Surrogate-model predictions

compound; theory; remark; work of separation [J m⁻²]
Pt(100) on a Pt2Te3(0001) substrate; surrogate r2SCAN+rVV10; -; 2.16
Cr2AlC(0001) on a CuAl(10-1) substrate; surrogate r2SCAN+rVV10; -; 4.03
Ir(111) on a Zr2Si(211) substrate; surrogate r2SCAN+rVV10; -; 5.16
SrPd2(111) on a HgF2(100) substrate; surrogate r2SCAN+rVV10; this method failed a lab check: work of separation; 2.97
CaBr2(010) on a SiGe(110) substrate; surrogate r2SCAN+rVV10; -; 0.63
CoSi2(111) on an AuSn4(001) substrate; surrogate r2SCAN+rVV10; -; 1.67
Sr3Ti2O7(001) on a GaP(100) substrate; surrogate r2SCAN+rVV10; -; 1.24
Si3Ge(210) [diamond structure (310)] on an AgGaSe2(110) substrate; surrogate r2SCAN+rVV10; -; 1.52
Pm-3m NiAl(110) on P42/mnm Ti2N(110); surrogate r2SCAN+rVV10; -; 3.41
LaPO4(001) with a TiN(001) overlayer; surrogate r2SCAN+rVV10; this method failed a lab check: a work of adhesion's change between two substrates; 0.88
P2/c YTaO4(010) on Pmn21 Ag3PSe4(010); surrogate r2SCAN+rVV10; -; 0.46
Fd-3m Si(110) on Fm-3m LaN(100); surrogate r2SCAN+rVV10; -; 1.58
Zr2Ni(110) on a Cr2AlC(0001) substrate; surrogate r2SCAN+rVV10; -; 4.33
P4/nmm TmOI(001) on R-3m RbNdS2(10-14); surrogate r2SCAN+rVV10; -; 0.35
B-terminated ScB2(0001) with a Li(110) overlayer; surrogate r2SCAN+rVV10; this method has passed no lab check, and failed one on pairs that react; 4.22
Pt2Ge3(201) on a SrZrN2(10-14) substrate; surrogate r2SCAN+rVV10; this method failed a lab check: work of separation; 1.48